compound, symmetry, method, result
Y3Ni4Ga4, Immm, ML-r²SCAN, plasmonic quality −ε1/ε2 at 633 nm 0.43
GeBrCl, "Pnma, No. 62", ML-r2SCAN+rVV10, density 3.82 g/cm³